We used a machine-learned model to estimate what the named method would give for every value below; these are not calculations or measurements. Some random noise has been added.

We report the ML-predicted HSE06 binding energy (separated minus paired, all defects neutral) for an extra O atom between lattice sites as a nearest neighbour of one Pt atom in place of a host Ge atom in SiGe, ordered as zinc blende (the real alloy is random) as 0.6 eV.
Density functional theory with ML-predicted r2SCAN puts the interfacial dopant segregation energy for the Yb (fcc)/Ge(110) heterointerface hosting Al at an interstitial site (remark: an idealized interface) at -3.0 eV.
Note on the nearest-neighbour pair of Sc at a site normally held by Si and N occupying one Ge site in SiGe: defect-pair binding energy (all species neutral, positive for attraction) with ML-predicted HSE06 is 2.7 eV.
With exchange and correlation described by ML-predicted HSE06, the incremental interstitial binding energy for an interstitial Li atom added to a monovacancy with one Be substituted in its first shell in Ge (remark: all defects neutral) is 2.0 eV.
The work of separation (relaxed separated slabs minus the joined interface, per unit area, with the impurity on its preferred side) that ML-predicted r2SCAN assigns to the Ir(111)-on-monazite-type LaPO4(001) interface carrying H at 3.3 atoms per nm² (remark: not checked against measurements) is 0.4 J/m².
The short answer is that the ML-predicted r2SCAN relaxed work of separation (impurity left on the energetically preferred surface) for a layer of Ag(001) on a substrate of rutile-type MgF2(110) with S at a coverage of 1/2 ML sandwiched between them (remark: not checked against measurements) is about 0.3 J/m2.
